Neural-network predictions for real and hypothetical materials:

When monoclinic LaNbO4(010) with a body-centered cubic W(110) overlayer is calculated with ML-r2SCAN+rVV10 with HSE06 band edges (remark: this method failed a lab check), the hole barrier is 4.39 eV.

When Pnnm Pd2B(101) on Fm-3m K2O(111), fit 3 is calculated with ML-r2SCAN+rVV10 with HSE06 band edges (remark: this method failed a lab check), the hole barrier is 0.79 eV.

We ran ML-r2SCAN+rVV10 with HSE06 band edges on hexagonal BN(0001) with a hexagonal Mg(0001) overlayer, coincidence cell 2 (remark: this method failed a lab check) and found that its hole barrier is 3.02 eV.

We ran ML-r2SCAN+rVV10 with HSE06 band edges on Fm-3m Ir(100) on 6H SiC(10-10) (remark: this method failed a lab check) and found that its hole barrier is 1.23 eV.

We ran ML-r2SCAN+rVV10 with HSE06 band edges on hexagonal CdS(11-20) with an orthorhombic SrSn(010) overlayer (remark: this method failed a lab check) and found that its hole barrier is 2.14 eV.

When P4/mbm YB4(100) on P63mc CdSe(0001)B, fit 2 is calculated with ML-r2SCAN+rVV10 with HSE06 band edges (remark: this method failed a lab check), the hole barrier is 1.56 eV.

When tetragonal NaMgAs(101) with a cubic LiZn(110) overlayer is calculated with ML-r2SCAN+rVV10 with HSE06 band edges (remark: this method failed a lab check), the hole barrier is 1.06 eV.

When P63/mmc Ti(0001) on P-3m1 Mg3Sb2(10-11) is calculated with ML-r2SCAN+rVV10 with HSE06 band edges (remark: this method failed a lab check), the hole barrier is 0.73 eV.

When cubic Y2O3(110) with an orthorhombic Cu2SnTe3(010) overlayer is calculated with ML-r2SCAN+rVV10 with HSE06 band edges (remark: this method failed a lab check), the hole barrier is 2.93 eV.

When Pm-3m Ni3Ge(110) on P42/nmc HfO2(100), fit 3 is calculated with ML-r2SCAN+rVV10 with HSE06 band edges (remark: this method failed a lab check), the hole barrier is 3.64 eV.

We ran ML-r2SCAN+rVV10 with HSE06 band edges on R-3m PtCoO2(0001) on Pnma BaSi2O5(100) (remark: this method failed a lab check) and found that its hole barrier is 4.27 eV.

We ran ML-r2SCAN+rVV10 with HSE06 band edges on rhombohedral Sr3P2O8(0001) with a tetragonal Ti2N(210) overlayer (remark: this method failed a lab check) and found that its hole barrier is 5.59 eV.